Throughout this document, values are a machine-learned model's estimates of what the named functional would produce, not calculations or measurements. Some random noise has been added.

Our ML-predicted r2SCAN meta-GGA estimate of the segregation energy (final minus initial energy as the dopant leaves the semiconductor interior for the best interface site) for substitutional bismuth on the Ge site at the interface between Tl and Ge(100) (remark: an idealized interface) is -1.9 eV.
With exchange and correlation described by ML-predicted HSE06 hybrid DFT, the binding energy E_b (neutral defects, > 0 is attractive) for the (Cu(i)–Al(i)) defect complex in zinc blende Si0.5Ge0.5 (ordered alloy) is about 0.41 eV.
The ML-predicted HSE06 hybrid DFT functional places the binding energy (positive if they attract) (between neutral defects) for an arsenic–chromium defect pair (As_{Si}–Cr_{i}) in 3C-carborundum (F-43m, cubic) at 0.94 eV.
The entry for Gd3Si5 on SiGe(110) with the vanadium interstitial at the interface (remark: an idealized interface) records the ML-predicted r2SCAN meta-GGA energy of segregation (dopant at the optimal interface site minus dopant in the semiconductor) as -3.2 eV.
Method: ML-predicted r2SCAN meta-GGA; property: interfacial work of separation (both surfaces relaxed, impurity retained by the one that binds it more strongly); structure: the Be(0001)/YB2(10-11) junction incorporating sulfur impurities at 3.8e14 cm⁻² (remark: not checked against measurements); value: about 0.3 J/m^2.
ML-predicted HSE06 hybrid DFT predicts the binding energy of the added interstitial for the C_i defect trapped by a monovacancy with one Sn substituted in its first shell in diamond cubic silicon (remark: all defects neutral) to be 5.28 eV.
The ML-predicted r2SCAN meta-GGA best-site segregation energy for the aluminum interstitial in the interfacial region of PtSn2 (relaxed from COD 1539835)/Si(100) (remark: an idealized interface) is about -3.1 eV.
The entry for an interstitial zinc atom paired with a cobalt atom occupying a cadmium lattice site (Zn(i)–Co(Cd)) in CdTe records the ML-predicted HSE06 hybrid DFT E_bind (isolated defects minus complex) for neutral pair from neutral constituents as 1.4 eV.
Q: What is the ML-predicted HSE06 hybrid DFT binding energy (positive if they attract) (between neutral defects) for the arsenic–vacancy complex (AsGe–VGe) in quartz-type germanium dioxide? A: 4.18 eV.
